Np2OF8 (Immm, #71) by ML-r²SCAN+rVV10 shifted to the HSE06 gap -> refractive index at 589 nm 1.65
CsSbI4 (C2/m) by ML-r²SCAN+rVV10 shifted to the HSE06 gap -> refractive index at 589 nm 2.79
Ca28Mg3Mn4Cr3N32 (Pnma) by ML-r²SCAN shifted to the HSE06 gap -> refractive index at 589 nm 2.65
LaAgSeO (R-3m, #166) by ML-r²SCAN+rVV10 shifted to the HSE06 gap -> refractive index at 589 nm 2.79
Cs2AlAg3F8 (C2) by ML-r²SCAN shifted to the HSE06 gap -> refractive index at 589 nm 1.59
Cs2Co2PtTe6 (P21/c, #14) by ML-r²SCAN shifted to the HSE06 gap -> refractive index at 589 nm 3.64
Rb3Mg2PaS6 (C2/m) by ML-r²SCAN+rVV10 shifted to the HSE06 gap -> refractive index at 589 nm 2.20
C8H12FNO4Se (P-1) by ML-r²SCAN+rVV10 shifted to the HSE06 gap -> refractive index at 589 nm 1.72
Sr2Mg3Ge5N10 (I-42d, #122) by ML-r²SCAN shifted to the HSE06 gap -> refractive index at 589 nm 2.20
Rb7TlFe2Te5Se3 (P3m1, #156) by ML-r²SCAN shifted to the HSE06 gap -> refractive index at 589 nm 2.83
LiMnF3 (P21/c, #14) by ML-r²SCAN shifted to the HSE06 gap -> refractive index at 589 nm 1.47
Na2Y5In5Pb2O18 (C2/c, #15) by ML-r²SCAN shifted to the HSE06 gap + SOC -> refractive index at 589 nm 2.15
SeCl2O6 (C2/c, #15) by ML-r²SCAN+rVV10 shifted to the HSE06 gap -> refractive index at 589 nm 1.89
SrCaGa4I16 (C2/m, #12) by ML-r²SCAN+rVV10 shifted to the HSE06 gap -> refractive index at 589 nm 2.10
BaTaSbO6 (P-3m1) by ML-r²SCAN shifted to the HSE06 gap -> refractive index at 589 nm 1.89
KAlPo2 (I4/mcm, #140) by ML-r²SCAN+rVV10 shifted to the HSE06 gap -> refractive index at 589 nm 3.15
Al3BiO6 (Cmc21) by ML-r²SCAN shifted to the HSE06 gap + SOC -> refractive index at 589 nm 2.01
BaLaScTiO6 (R3) by ML-r²SCAN shifted to the HSE06 gap -> refractive index at 589 nm 2.20
Li2SnThS4 (P2/m, #10) by ML-r²SCAN+rVV10 shifted to the HSE06 gap -> refractive index at 589 nm 2.96
MgCdS2 (I-42d, #122) by ML-r²SCAN shifted to the HSE06 gap -> refractive index at 589 nm 2.21
BaNd2NiS5 (I4/mcm) by ML-r²SCAN shifted to the HSE06 gap -> refractive index at 589 nm 2.97
GdLuCdAg4Se6 (P21, #4) by ML-r²SCAN+rVV10 shifted to the HSE06 gap -> refractive index at 589 nm 3.15
Fe2MgCl8 (I-42m, #121) by ML-r²SCAN+U shifted to the HSE06 gap -> refractive index at 589 nm 1.89
AgBi2O2(PO4) (Pna21, #33) by ML-r²SCAN+rVV10 shifted to the HSE06 gap -> refractive index at 589 nm 2.14
La2FePtO6 (R-3, #148) by ML-r²SCAN+U shifted to the HSE06 gap -> refractive index at 589 nm 2.68
YScO2Br2 (Pmm2, #25) by ML-r²SCAN+rVV10 shifted to the HSE06 gap -> refractive index at 589 nm 1.95
K5LiTlBr9 (Pnnm, #58) by ML-r²SCAN+rVV10 shifted to the HSE06 gap -> refractive index at 589 nm 1.88
NaPbPS4 (I4/mcm, #140) by ML-r²SCAN shifted to the HSE06 gap -> refractive index at 589 nm 2.59
K2Cu3GaSe4 (C222, #21) by ML-r²SCAN+rVV10 shifted to the HSE06 gap -> refractive index at 589 nm 2.75
B10H8Cu2N8 (P21/c) by ML-r²SCAN+rVV10 shifted to the HSE06 gap -> refractive index at 589 nm 1.91
triclinic K2Mo4O13 by ML-r²SCAN shifted to the HSE06 gap -> refractive index at 589 nm 2.10
Rb2SnBr2Te2 (Cmmm) by ML-r²SCAN+rVV10 shifted to the HSE06 gap -> refractive index at 589 nm 2.62